Estimates, from a fitted model

ML-estimated highest zone-centre phonon frequency [THz]:
Se<sub>3</sub>O<sub>8</sub> | 30.6
SnZnK<sub>2</sub>Te<sub>4</sub> | 6.30
Zn<sub>0.96</sub>Cd<sub>0.04</sub>O | 16.8
Cu<sub>3</sub>Br | 6.74
Cd<sub>0.1</sub>Mg<sub>0.9</sub>O | 18.0
Sb<sub>2</sub>Se<sub>6</sub>O<sub>21</sub> | 29.4
Co<sub>2</sub>K<sub>2</sub>S<sub>3</sub>O<sub>12</sub> | 36.7
LuSb2Au | 4.59
Ba<sub>3</sub>Sr<sub>3</sub>Si<sub>2</sub>Mo<sub>6</sub>O<sub>28</sub> | 30.3
K<sub>0.5</sub>Rb<sub>4.5</sub>SiAs<sub>3</sub> | 13.7
Ti<sub>4</sub>F<sub>2</sub> | 12.4
TiLaC<sub>12</sub>Br<sub>8</sub>O<sub>7</sub> | 61.2
CsBr<sub>0.4</sub>Cl<sub>0.6</sub> | 3.41
MgIr<sub>0.23</sub>Pd<sub>0.77</sub>O<sub>3</sub> | 20.5
NiLa<sub>4</sub>S<sub>6</sub>O | 13.2
tungsten trisulphide | 15.7
lithium aluminum iodide | 11.6
ScInO3 | 19.3
AuNaC<sub>2</sub>N<sub>2</sub> | 66.1
Sr<sub>3</sub>P<sub>2</sub>H<sub>16</sub>O<sub>16</sub> | 100
PdTiSb | 7.22
Ti<sub>0.94</sub>Mn<sub>0.06</sub>C<sub>0.91</sub> | 19.1
OsPr<sub>2</sub>BaO<sub>6</sub> | 21.2
AgKS<sub>2</sub>N<sub>2</sub> | 35.4
Al<sub>0.2325</sub>Pt<sub>0.6975</sub>B<sub>2</sub> | 29.9
Sr<sub>9</sub>P<sub>6</sub>CO<sub>26</sub> | 40.7
K<sub>2</sub>LiFe<sub>0.99</sub>Cr<sub>0.01</sub>F<sub>6</sub> | 16.7
AgKB<sub>2</sub> | 42.3
CoZrSi<sub>2</sub> | 13.2
Cu<sub>2</sub>MgGeTe<sub>4</sub> | 8.27
H2TaO4 (P-62m) | 82.1
Pd<sub>3</sub>CeBa<sub>4</sub>O<sub>12</sub> | 19.4